Provenance: each value below was estimated by a machine-learned model emulating the named method, and none was calculated or measured. Some random noise has been added.

Density functional theory with ML-r²SCAN puts the work of separation for Au(111) on ReO3(110) (rhenium trioxide structure) with 1.0e15 O atoms per square centimetre trapped beneath the film (remark: not checked against measurements) at about 0.12 J/m^2.
The ML-r²SCAN functional places the interfacial work of separation for the In(101)/N-ended TaN(0001) (tungsten carbide structure) interface after the addition of Cr at a coverage of 0.71 ML (remark: not checked against measurements) at 2.0 J/m^2.
In ML-r²SCAN, the film-substrate work of separation (including relaxation, with the impurity remaining on the surface where it is more stable) associated with CuPd(110)/VN(001) (rock salt structure) with 10.6 atoms of S per square nanometre between film and substrate (remark: not checked against measurements) is 1.3 J/m^2.
For Si3N4(10-10) (β-silicon nitride structure) covered first with F at an areal density of 12.5 nm^-2 and then with Ru(0001) (remark: this method failed its lab check), the relaxed film-substrate work of separation expected from ML-r²SCAN+rVV10 is 2.25 J/m^2.
According to ML-r²SCAN+rVV10, the relaxed film-substrate work of separation for Pd(001) on W2C(111) (ζ-Fe2N structure) with H at a coverage of 1/3 ML between them (remark: this method has passed no lab check, and failed one on pairs that react) equals 3.53 J/m^2.
The work of separation after relaxation for Cr(110) deposited over 0.12 ML of Cr on LaScO3(100) (orthorhombic perovskite structure) (remark: this method failed a lab check: a work of adhesion's change between two substrates), according to ML-r²SCAN+rVV10, is about 1.80 J/m^2.
In the ML-r²SCAN+rVV10 description of the Sb(0001)-on-Al2O3(100) (β-gallia structure) interface carrying Al impurities at 1.3e15 cm⁻² (remark: this method failed a lab check: a work of adhesion's change between two substrates), the impurity-modified work of separation is 0.54 J/m^2.
Here the work of separation after relaxation for an overlayer of Rh(001) on B-ended NbB2(0001) (aluminium diboride structure) with 6.0 atoms/nm² of H at the buried interface (remark: this method has passed no lab check, and failed one on pairs that react) is given by ML-r²SCAN+rVV10 as about 4.2 J/m^2.
Here the relaxed work of separation for a layer of Rh(001) on a substrate of Ga2O3(11-20) (corundum structure) with 13.0 atoms of Cl per square nanometre sandwiched between them (remark: not checked against measurements) is given by ML-r²SCAN as 0.3 J/m^2.
Within the ML-r²SCAN approximation, the film-substrate work of separation (including relaxation, with the impurity remaining on the surface where it is more stable) for the Zn(0001)/Ta2C(01-12) (anti-CdI2 structure) stack with C at a dose of 1.1e15 cm^-2 between the layers (remark: not checked against measurements) takes the value 1.6 J/m^2.
If you need the work of separation after relaxation for the Ta(110)/HfO2(001) (baddeleyite structure) boundary decorated with F at an areal density of 10.7 nm^-2 (remark: not checked against measurements), ML-r²SCAN gives 1.2 J/m^2.
According to ML-r²SCAN+rVV10, the interfacial work of separation for Li3PO4(110) (lithiophosphate structure) covered first with 6.9e14 atoms/cm² of Ti and then with Sn(100) (remark: this method failed a lab check: a work of adhesion's change between two substrates) equals 0.2 J/m^2.
If you need the relaxed film-substrate work of separation for Cu(111) in contact with IrO2(101) (rutile structure) across an interface containing an amount of Cl equivalent to 1/3 ML (remark: not checked against measurements), ML-r²SCAN gives 0.7 J/m^2.
[ML-r²SCAN] The impurity-modified work of separation for an overlayer of CuZn(110) on Ni2Si(210) (Co2Si structure) with a sheet density of 7.3e14 B atoms per cm² at the buried interface (remark: not checked against measurements) is 2.2 J/m^2.
Next is AgMg(110) in contact with ZrO2(111) (baddeleyite structure) across an interface containing 4.0e14 O atoms per square centimetre (remark: this method failed a lab check: a work of adhesion's change between two substrates), where ML-r²SCAN+rVV10 puts the relaxed work of separation (cost per unit area of detaching the film, with the impurity on the more favourable face) at 1.8 J/m^2.
